Machine-learning estimates for possibly hypothetical materials (not calculations).

ML-r²SCAN+rVV10 run on amorphous Ge20Te36S44 (remark: a learned potential made the glass) finished: modulus of elasticity = 17.1 GPa
ML-r²SCAN+rVV10 run on amorphous Ti65Ge29Al6 oxide (remark: a learned potential made the glass) finished: modulus of elasticity = 99 GPa
ML-r²SCAN+rVV10 run on non-crystalline Ge₀.₆₂Ta₀.₂₄Hf₀.₀₉Nb₀.₀₅O₂.₁₅ (remark: a learned potential made the glass) finished: modulus of elasticity = 63 GPa
ML-r²SCAN+rVV10 run on amorphous Si78Ca22 oxynitride with 58% N (remark: a learned potential made the glass) finished: modulus of elasticity = 140 GPa
ML-r²SCAN+rVV10 run on amorphous Hf58O30Al12 oxide (remark: a learned potential made the glass) finished: modulus of elasticity = 139 GPa
ML-r²SCAN+rVV10 run on non-crystalline Ge₀.₁Te₀.₆₃Se₀.₂₇ (remark: a learned potential made the glass) finished: modulus of elasticity = 17.7 GPa
ML-r²SCAN+rVV10 run on non-crystalline Sc₀.₄Hf₀.₃₁La₀.₂₉O₁.₆₆ (remark: a learned potential made the glass) finished: modulus of elasticity = 117 GPa
ML-r²SCAN+rVV10 run on non-crystalline Ga₀.₄Y₀.₃Mg₀.₁₇Zn₀.₁₃O₁.₃₅ (remark: a learned potential made the glass) finished: modulus of elasticity = 109 GPa
ML-r²SCAN+rVV10 run on non-crystalline Mg₀.₇₁Ba₀.₁₅Bi₀.₀₇Ti₀.₀₇O₁.₁ (remark: a learned potential made the glass) finished: modulus of elasticity = 87 GPa
ML-r2SCAN run on amorphous Ir70Zr13B17 (remark: a learned potential made the glass; the modulus is about 15% above a fully relaxed glass's) finished: modulus of elasticity = 172 GPa
ML-r²SCAN+rVV10 run on non-crystalline Hf₀.₇₇Sc₀.₁₅Na₀.₀₈O₁.₈₁ (remark: a learned potential made the glass) finished: modulus of elasticity = 139 GPa
ML-r²SCAN+rVV10 run on amorphous Bi53Zr37Ge10 oxide (remark: a learned potential made the glass) finished: modulus of elasticity = 69 GPa
ML-r²SCAN+rVV10 run on amorphous La62Si29Ta9 oxide (remark: a learned potential made the glass) finished: modulus of elasticity = 80 GPa
ML-r²SCAN+rVV10 run on non-crystalline Zr₀.₆₃Hf₀.₂₈La₀.₀₉O₁.₉₆ (remark: a learned potential made the glass) finished: modulus of elasticity = 134 GPa
ML-r²SCAN+rVV10 run on amorphous Sn66Ge22In12 oxide (remark: a learned potential made the glass) finished: modulus of elasticity = 113 GPa
ML-r²SCAN+rVV10 run on non-crystalline Al₀.₅₃Ta₀.₂₃Y₀.₂₄O₁.₇₃ (remark: a learned potential made the glass) finished: modulus of elasticity = 125 GPa
ML-r2SCAN run on a-Zr₀.₄₆Al₀.₂₉Ti₀.₂₅ (remark: a learned potential made the glass; the modulus is about 15% above a fully relaxed glass's) finished: modulus of elasticity = 97 GPa
ML-r²SCAN+rVV10 run on non-crystalline B₀.₆₈Ba₀.₃₂O₁.₃₄ (remark: a learned potential made the glass) finished: modulus of elasticity = 43.1 GPa
ML-r2SCAN run on a-Ni₀.₆₄Co₀.₀₇P₀.₂₉ (remark: a learned potential made the glass; the modulus is about 15% above a fully relaxed glass's) finished: modulus of elasticity = 127 GPa
ML-r²SCAN+rVV10 run on non-crystalline Ge₀.₁₂As₀.₀₉Te₀.₄₆Se₀.₃₃ (remark: a learned potential made the glass) finished: modulus of elasticity = 16.8 GPa
ML-r²SCAN+rVV10 run on non-crystalline Si₀.₅₄Ti₀.₂₆Hf₀.₁₃Zr₀.₀₇O₂ (remark: a learned potential made the glass) finished: modulus of elasticity = 78 GPa
ML-r²SCAN+rVV10 run on non-crystalline hafnium aluminum oxynitride (Al/(Hf+Al) = 0.1, N/(N+O) = 0.11) (remark: a learned potential made the glass) finished: modulus of elasticity = 158 GPa
ML-r²SCAN+rVV10 run on non-crystalline Si₀.₅B₀.₄₆Ti₀.₀₄O₁.₇₇ (remark: a learned potential made the glass) finished: modulus of elasticity = 41.8 GPa
ML-r²SCAN+rVV10 run on amorphous Si55Co45 oxide (remark: a learned potential made the glass) finished: modulus of elasticity = 64 GPa
ML-r²SCAN+rVV10 run on (ZnO)0.546(TiO2)0.197(Ga2O3)0.093(SnO2)0.164 glass (remark: a learned potential made the glass) finished: modulus of elasticity = 108 GPa
ML-r²SCAN+rVV10 run on amorphous Hf54Ba27La19 oxide (remark: a learned potential made the glass) finished: modulus of elasticity = 82 GPa
ML-r2SCAN run on non-crystalline Co₀.₅₅Si₀.₁B₀.₃₅ (remark: a learned potential made the glass; the modulus is about 15% above a fully relaxed glass's) finished: modulus of elasticity = 217 GPa
ML-r2SCAN run on a-Co₀.₇₂Ta₀.₂₁Zr₀.₀₇ (remark: a learned potential made the glass; the modulus is about 15% above a fully relaxed glass's) finished: modulus of elasticity = 156 GPa
ML-r2SCAN run on non-crystalline Ni₀.₄Al₀.₀₆B₀.₅₄ (remark: a learned potential made the glass; the modulus is about 15% above a fully relaxed glass's) finished: modulus of elasticity = 188 GPa
ML-r2SCAN run on a-W₀.₄₄Fe₀.₃₆B₀.₂ (remark: a learned potential made the glass; the modulus is about 15% above a fully relaxed glass's) finished: modulus of elasticity = 218 GPa
ML-r²SCAN+rVV10 run on non-crystalline Al₀.₇₁Hf₀.₁₈Nb₀.₁₁O₁.₇ (remark: a learned potential made the glass) finished: modulus of elasticity = 151 GPa
ML-r²SCAN+rVV10 run on non-crystalline Ta₀.₄Ti₀.₃₃W₀.₂₇O₂.₄₇ (remark: a learned potential made the glass) finished: modulus of elasticity = 72 GPa